| crystal | space group | system | method | remark | result |
|---|---|---|---|---|---|
| SbCuO₂Br₄ | C2/c, no. 15 | - | ML-r²SCAN+U+rVV10 | - | saturation magnetisation μ_0M_s 0.004 T |
| DyLiI₄ | P2/m, no. 10 | - | ML-r²SCAN+rVV10 shifted to the HSE06 gap | - | E_onset (direct absorption, α = 10/μm) 4.22 eV |
| K2Na4Ge2O7 | P21 | at 300 K | ML-r2SCAN | - | ω at 50% κph accumulation 44.9 cm⁻¹ |
| InMg₅ | P6̄2m, no. 189 | - | ML-r2SCAN | - | imaginary part of the interband dielectric function at 2 eV 11.6 |
| ScV₅ | Cmmm, no. 65 | - | ML-r2SCAN | - | ρ 5.42 g cm⁻³ |
| Hf3SiO8 | I-42m | Al on Si's site, in the growth that favours it most | ML-r²SCAN with HSE06 band edges | further charges may be stable | defect formation energy ΔHD,q (q = +1, EF = EV) 1.23 eV |
| La2InAsO7 | Fdd2 | - | ML-r2SCAN | - | predicted derivative of the smallest direct gap with respect to ln V -4.64 eV |
| SrBa₁₅Se₃S₁₂O₂ | I4̄m2, no. 119 | - | ML-r²SCAN shifted to the HSE06 gap | - | direct absorption coefficient at 589 nm 0.0 per μm |
| GeVS₄ | C2/m, no. 12 | - | ML-r²SCAN+rVV10 | - | intensity reflection coefficient at 650 nm 34.3 % |
| Ni₂₄CrV₂Ti₇Sc₂ | C2/m, no. 12 | - | ML-r2SCAN | - | real permittivity ε′ at 633 nm 3.7 |
| CuBeGe₂Se₂O₂ | P3̄, no. 147 | point defect Va_Cu | ML-HSE06 | further charges may be stable | (0/-1) defect level below the bottom of the conduction band 1.21 eV |
| KTmSiS4 | P212121 | - | ML-r²SCAN+rVV10 and r²SCAN | - | magnitude of the piezoelectric charge constant under hydrostatic pressure 0.10 pC/N |
| Ca₄Na₂S₆I₄O₃₃ | P3m1, no. 156 | - | ML-r²SCAN shifted to the HSE06 gap | - | Δn(λ → ∞) 0.058 |
| amorphous Zr31Si30La27Al12 oxide | - | - | ML-r²SCAN+rVV10 | a learned potential made the glass | mean coordination of the cations 5.64 |
| Cr₅La₃Ca₂As₅ | Pmm2, no. 25 | - | ML-r2SCAN | - | resistivity–mean free path product along the worst axis 184 ×10⁻¹⁶ Ω m² |
| Zr₂CsCl₉ | P2/c, no. 13 | - | ML-r²SCAN+rVV10 shifted to the HSE06 gap | - | predicted offset of the absorption onset above the band gap 0.081 eV |
| C₈H₆ClN₃O₂S₄ | P1̄, no. 2 | - | ML-r²SCAN and r²SCAN+rVV10 | - | electronic polarizability αe 33.0 Å³ per formula unit |
| MgLiS2 | C2/c | - | ML-r2SCAN | - | r²SCAN bandgap excluding SOC 2.25 eV |
| Bi2Pd2Ge3 | Cmcm | - | ML-r2SCAN | - | unscreened Drude plasma energy 4.50 eV |
| H₁₄PtC₁₀S₁₀ | Pmmm, no. 47 | - | ML-r²SCAN+rVV10 and r²SCAN | - | h⁺ polaron eff. mass 2.50 m_0 |
| AuTiLa₂ | P4/nmm, no. 129 | - | ML-LDA | - | modulus of elasticity 63 GPa |
| Cu₅Si₂S | Cmcm, no. 63 | - | ML-r2SCAN | - | electron spin polarisation at εF 3 % |
| RhCu₄Mg | C2/m, no. 12 | - | ML-r2SCAN | - | avg. Im ε_inter for λ from 800 to 2500 nm 36.4 |
| AuPdScY | P4mm, no. 99 | - | ML-r2SCAN | - | intensity reflection coefficient at 633 nm 56.7 % |
| Tl₂BF₅ | Cmcm, no. 63 | - | ML-r²SCAN shifted to the HSE06 gap | - | direct absorption coefficient at 589 nm 0.0 per μm |
| NiBa | Pmma | - | ML-r2SCAN | - | largest sphere-integrated spin magnetisation 0.25 μ_B |
| YGa₃O₆ | R3̄, no. 148 | - | ML-r2SCAN | - | polaron-renormalized electron effective mass 0.47 m_0 |
| FeCrYC₂ | I4̄m2, no. 119 | - | ML-r2SCAN | - | lowest principal unscreened plasma frequency 3.02 eV |
| NbCuO₄ | P2/c, no. 13 | at 300 K | ML-r²SCAN+U | - | median mean free path (MFP) of heat-conducting phonons 25.1 nm |
| Ca₂Cu₁₃Ge₃Ir₄ | P6̄m2, no. 187 | - | ML-r2SCAN | - | imaginary part of the interband dielectric function at 2 eV 17.8 |
| Cr₃FeS₆ | R3̄, no. 148 | - | ML-r2SCAN | - | B 72 GPa |
| C₁₀H₁₀V₂O₄ | P2₁/c, no. 14 | - | ML-r²SCAN+rVV10 | - | energy offset between the first and second valence bands 0.000 eV |